These calculated values have been blurred a little, so none is exact.

Property: valence offset (film less substrate); system: a ZrSiO₄(100)/MoSe₂(0001) junction; approximate r²SCAN+rVV10 with HSE06 band edges value: about -3.53 eV.
When Clᵢ migration in diamond-cubic carbon (No. 227, charge state -1) (remark: The program warned of excitonic_instability at the lowest form or on the highest hop, so an electronic state may not be the lowest; At the highest saddle the closed shell isn't the lowest electronic state; If the spin changes on the way, to 2 unpaired electrons, the barrier in r2SCAN could be as low as 2.56 eV; If the spin changes on the way, to 2 unpaired electrons, the barrier in HSE06 could be as low as 2.89 eV) is treated with approximate HSE06, the migration barrier (in all three dimensions) is 3.14 eV.
Approximate HSE06 puts the binding energy (positive if they attract) (between neutral defects) for Ti on Ga's site next to Zr on Ga's site in β-Ga2O3 (C2/m) at 0.35 eV.
Note that the approximate HSE06 metastable transition level above valence band (0/-1) for the V_P–V_Ga complex in gallium(III) phosphide is about 1.14 eV.
The short answer is that the approximate HSE06 (VASP, unrelaxed) segregation energy from the bulk for P_Si in the film at the a-Ti₀.₅₀Si₀.₅₀/Si interface (wide sample 4, site 8, coordination: 4 Ti, 5 Si) is about -0.33 eV.
We consider V_Te-mediated P_Te diffusion in zinc telluride (charge state -1), for which the approximate r2SCAN top of the highest hop in which the guest moves is about 2.9 eV.
Modelling the C_N–C_N complex in gallium(III) nitride with approximate r2SCAN, one finds that the metastable transition level above valence band (+3/+2) is about -0.72 eV.
Within the approximate r²SCAN+rVV10 approximation, the work of separation for Sr₂Nb₅O₉(001) deposited on cubic ZnS(110) (remark: this method failed a lab check: work of separation) takes the value about 1.0 J/m².
In the case of Cd in place of Al or Ga at the interface of Al0.25Ga0.75N on GaN(0001) (2.85×10¹⁴ per cm²), the energy relative to the main interface site (in place of Ga, in the third atomic layer of GaN) from approximate r2SCAN is -0.07 eV.
According to approximate r²SCAN+rVV10 with HSE06 band edges, the electron barrier from the lower sheet into the upper for ZrS2 on SnSe2 equals about 0.24 eV.
Based on approximate HSE06, the binding energy (positive if they attract) (Cl_O(-1) + F_O(0) + e⁻ → Cl_O–F_O(-2)) for the F_O–Cl_O complex in monoclinic zirconium oxide is estimated at 0.59 eV.
If approximate r2SCAN is used for Laᵢ migration in θ-aluminium oxide (No. 12, charge state +3), the resulting upper bound on the migration barrier (in all three dimensions) is about 3.26 eV.
Checked the approximate HSE06 + spin-orbit coupling hole barrier from the first layer into the second for the In₀.₆₈₇₅Al₀.₃₁₂₅As₀.₆₂₅P₀.₃₇₅/In₀.₆₈₇₅Al₀.₂₅Ga₀.₀₆₂₅As heterojunction grown on InP(001) and got -0.32 eV.
The approximate HSE06 prediction for the transition level below conduction band (-1/-2) of the C_Si–C_Si complex in quartz (silicon dioxide) (No. 154) (remark: the host may rearrange around C_Si–C_Si(-1); the host may rearrange around C_Si–C_Si(-2); some electrons of C_Si–C_Si(-2) may be the host's own) is 0.85 eV.
For Se_Ge or Se_Si at the Si₀.₅Ge₀.₅/Si(110) interface (1.19×10¹⁴/cm²) (remark: the alloy is an ordered stand-in), we find the approximate HSE06 partition energy (inside Si0.5Ge0.5 less inside Si) to be about -0.14 eV.
Applied to monolayer WSe₂ stacked on monolayer GaSe (remark: this method failed a lab check: barrier for holes), approximate r²SCAN+rVV10 with HSE06 band edges gives the hole barrier from the lower sheet into the upper as about -1.42 eV.
For the segregation energy from the bulk for sample 10 of the contact of amorphous Ti₀.₅₀Si₀.₅₀ on silicon with Si replaced by B at plane 2, site 2 (4 Si neighbours), the approximate r²SCAN (Ansatz, unrelaxed, k points: 4) value is -0.5 eV.
